Values estimated by a neural network for possibly hypothetical materials

BaZn2Al in Cmcm
functional: ML-r²SCAN
first (lowest) plasmon energy: 10.4 eV

CdTa$_{2}$Li$_{3}$ in P4/mmm
functional: ML-r²SCAN
stiffness coefficient c$_{11}$: 104 GPa

La$_{2}$CrZn$_{16}$ in R3m
functional: ML-r²SCAN
ε$_{2}$^inter(0.5 eV): 89

CsRb₂ErF₆ in R3m
functional: ML-r2SCAN+U shifted to the HSE06 gap
refractive index n (λ → ∞): 1.428